Estimates, from a fitted model

Columns: ML-estimated coefficient of thermal conductivity [W/(m K)]; ML-estimated highest Raman-active frequency [cm⁻¹]; ML-estimated average volume per atom [Å³]; ML-estimated formation energy [eV/atom]
EuCo$_{3.4}$Cu$_{0.6}$P$_{12}$ 7.0 480 14.8 -0.56
YbMg$_2$Pd$_2$ (P$\bar{3}$m1) 46.8 260 20 -0.68
KAgS 1.07 230 24 -0.79
minrecordite CaZn(CO$_3$)$_2$ 3.19 1400 10.6 -2.1
CeBeCo3Te4S2 1.91 540 21 -0.75
Sr$_3$Ti$_3$SiO$_{11}$ 1.95 940 12.1 -3.4
SiSe 7.0 490 24 -0.43
RbS$_{0.02}$I$_{0.98}$ (Fm$\bar{3}$m) 1.74 89 49 -1.7
TlCdAs 1.12 170 26 -0.06
Co$_2$Gd$_4$Sb$_5$Y$_2$ 1.49 210 26 -1.0